| Compound | Symmetry | System | Functional | Remark | Result |
|---|---|---|---|---|---|
| ZnTe<sub>2</sub>O<sub>5</sub> | #60 | - | ML-r²SCAN+rVV10 | - | K<sub>0</sub> 74 GPa |
| C<sub>12</sub>H<sub>12</sub>Br<sub>2</sub>Te<sub>8</sub> | #15 | - | ML-r²SCAN+rVV10 | - | electron effective mass m* 1.3 m_e |
| Na<sub>2</sub>S | #225 | - | ML-r²SCAN | - | ε<sub>s</sub> 6.0 |
| film of cubic Si(110) on cubic YSb(100) | - | - | ML-r²SCAN+rVV10 | this method failed a lab check | work of separation (WoS) 1.3 J/m² |
| Ag2GaB2 | Cmmm | (001) surface | ML-r²SCAN | - | surface formation energy 0.8 J/m² |
| H<sub>15</sub>C<sub>15</sub>OF<sub>3</sub> | #38 | - | ML-HSE06 | - | predicted band gap 4.3 eV |
| YPd<sub>2</sub> (210) surface | #62 | - | ML-r²SCAN | - | workfunction 3.7 eV |
| film of monoclinic ZrTe<sub>3</sub>(001) on pyrochlore-type La<sub>2</sub>Zr<sub>2</sub>O<sub>7</sub>(110) | - | - | ML-r²SCAN+rVV10 | this method failed a lab check | work of separation (WoS) 0.3 J/m² |
| Bi<sub>2</sub>CuPt | #129 | - | ML-r²SCAN+rVV10 | - | bare plasma frequency ω<sub>pl</sub> 5.7 eV |
| RuO2 on AlN(0001) | - | - | ML-r²SCAN | - | interfacial energy -3.7 J/m² |
| amorphous Sb77Al23 oxide | - | - | ML-HSE06 | a learned potential made the glass | predicted E<sub>g</sub> including tail states 3.6 eV |
| O dissolved in Pd at 850 K | - | - | ML-r²SCAN | - | GB segregation free energy -0.5 eV |
| amorphous N51Bi41Nb8 oxide | - | - | ML-r²SCAN+rVV10 | a learned potential made the glass | formation energy per atom -1.5 eV/atom |
| CsLiSO<sub>3</sub>·2H<sub>2</sub>O | #8 | - | ML-r²SCAN | - | electron effective mass m* 0.8 m_e |
| Pd<sub>2</sub>As on an AlAs(001) substrate | - | - | ML-r²SCAN with HSE06 band edges | this method failed a lab check | electron injection barrier 1.0 eV |
| InAgSeS (001) surface | #9 | - | ML-r²SCAN | - | surface formation energy 0.4 J/m² |
| polar orthorhombic hafnia-structured ZrO<sub>2</sub>(210)–Mo(110) interface | - | - | ML-r²SCAN+rVV10 with HSE06 band edges | - | electron injection barrier 1.6 eV |
| Pd | Fm-3m | dilute As solute | ML-r²SCAN | - | E<sub>sol</sub> relative to the pure solute element -1.0 eV |
| LiNiCrP<sub>2</sub>O<sub>8</sub> | #8 | - | ML-r²SCAN+U | - | G 70 GPa |
| Cd<sub>4</sub>RuSr | #51 | - | ML-r²SCAN | - | K<sub>0</sub> 54 GPa |
| ScAuMgO<sub>3</sub> | #160 | - | ML-r²SCAN | - | m<sub>h</sub> 1.1 m_e |
| InAs<sub>0.25</sub>P<sub>0.75</sub>/In<sub>0.1875</sub>Ga<sub>0.8125</sub>As heterojunction on GaAs(001) | - | - | ML-HSE06 + spin-orbit coupling | this method failed a lab check | valence band step from the second layer to the first layer -0.2 eV |
| IrNi on amorphous HfSiO4 | - | - | ML-r²SCAN | a learned potential made the glass | work of separation W<sub>sep</sub> without relaxation 1.1 J/m² |
| Al<sub>2</sub>Zr<sub>2</sub>Mn | #127 | - | ML-r²SCAN | - | G 73 GPa |
| W<sub>2</sub>B(101)–Pt(111) interface | - | - | ML-r²SCAN+rVV10 | this method failed a lab check | interfacial cleavage energy 5.2 J/m² |
| Zn<sub>0.3125</sub>Cd<sub>0.6875</sub>Se/GaP heterojunction on InP(001) | - | - | ML-HSE06 + spin-orbit coupling | this method failed a lab check | conduction band step from the first layer to the second layer 0.3 eV |
| Na<sub>2</sub>O (110) surface | #225 | from the bulk band edges | ML-HSE06 | - | VBM depth below vacuum 4.5 eV |
| InZr<sub>6</sub>Sc (101) surface | #123 | - | ML-r²SCAN | - | workfunction 3.6 eV |
| RuPtO<sub>4</sub> | #88 | - | ML-r²SCAN+U | - | enthalpy of formation -0.8 eV/atom |
| Al<sub>3</sub>ScPr<sub>4</sub>O<sub>12</sub> | #15 | neutral O monovacancy (VO), O-rich regime | ML-r²SCAN | - | formation energy E<sub>f</sub> 6.7 eV |
| ordered NaIn<sub>0.125</sub>Ga<sub>0.875</sub>O<sub>2</sub> | #131 | - | ML-r²SCAN+rVV10 | - | predicted band gap 2.5 eV |
| Au<sub>2</sub>Sr<sub>7</sub>O<sub>10</sub> (120) surface | #2 | - | ML-r²SCAN | - | surface formation energy 0.8 J/m² |